Machine-learning estimates, not calculations

[ML-HSE06 hybrid DFT] sapphire (aluminum(III) oxide), Hf-Be pair (Hf_Al–Be_Al) (remark: shallow levels aren't counted): charge-state transition level (+/2+) referenced to the VBM = 0.47 eV
[ML-predicted HSE06 hybrid DFT] diamond cubic Si (Fd-3m), interstitial Li next to interstitial vanadium (V, which isn't a vacancy) (remark: shallow levels aren't counted): charge-state transition level (0/+) referenced to the VBM = 0.89 eV
[ML-estimated HSE06 hybrid DFT] HfO2 (Pca21), Al on Hf's site next to I on O's site (remark: shallow levels aren't counted): charge-state transition level (0/2+) referenced to the VBM = 1.38 eV
[ML-HSE06 hybrid DFT] monoclinic ZrO2 (P21/c), Ag on Zr's site next to P on O's site (remark: shallow levels aren't counted): charge-state transition level (4-/2-) referenced to the VBM = 3.36 eV
[ML-HSE06 hybrid DFT] gallium monoarsenide, Zr-Sn pair (Zr_Ga–Sn_Ga) (remark: shallow levels aren't counted): charge-state transition level (0/2+) referenced to the VBM = 1.34 eV
[surrogate HSE06 hybrid DFT] cubic scandium sesquioxide (Ia-3), Cu-N pair (Cu_i–N_O) (remark: shallow levels aren't counted): charge-state transition level (2-/0) referenced to the VBM = 5.37 eV
[ML-HSE06 hybrid DFT] hafnium zirconate (Pc), P-La pair (P_Zr–La_Zr), ordered mixed crystal (remark: shallow levels aren't counted): charge-state transition level (4-/2-) referenced to the VBM = 5.05 eV
[ML-estimated HSE06 hybrid DFT] rhombohedral lanthanum aluminium oxide, vacancy-vacancy pair (Vac_La–Vac_La) (remark: shallow levels aren't counted): charge-state transition level (5-/4-) referenced to the VBM = 1.52 eV